# Estimates from a network trained on simulations for materials that may not exist

[ML-r2SCAN meta-GGA] Ca9P2Se6 [Cmcm], (131) surface plane: ionization potential = 3.73 eV
[ML-r2SCAN+U] NpNa2CsO5 [Immm], (001) surface plane: ionization potential = 3.79 eV
[ML-r2SCAN+rVV10] SrNaP [R-3m], (0001) surface plane: ionization potential = 2.70 eV
[ML-r2SCAN meta-GGA] Zn3Cs2Si2 [I213], (110) surface plane: ionization potential = 2.45 eV
[ML-r2SCAN+rVV10] InScMgTe3 [Cmcm], (131) surface plane: ionization potential = 4.89 eV
[ML-r2SCAN+U] PdK2FrF5 [P4/mbm], (210) surface plane: ionization potential = 5.45 eV
[ML-r2SCAN meta-GGA] Nb2K4S11 [Pca21], (100) surface plane: ionization potential = 4.66 eV
[ML-r2SCAN meta-GGA] AlNiY3S7 [P63], (21-30) surface plane: ionization potential = 5.03 eV